Task: estimate the ML-DFT (r2SCAN) result for iron-hafnium-phosphorus amorphous alloy (62 at.% Fe, 30 at.% Hf and 8 at.% P) (remark: a learned potential made the glass).
Answer: formation energy per atom -0.14 eV per atom

Q: What does ML-r2SCAN+rVV10 give for a-Al-Zr-Si-Hf-O (cation ratio Al:Zr:Si:Hf = 37:26:20:17) (remark: a learned potential made the glass)?
A: The formation energy per atom is -3.36 eV per atom.